ML estimates for possibly hypothetical materials.

Compound & Method & Remark & eWF [eV] \\
\hline
crystalline WSn/a-ZrO2 gate stack & ML-DFT (r2SCAN) & a learned potential made the glass; this method failed a lab check & 4.16 \\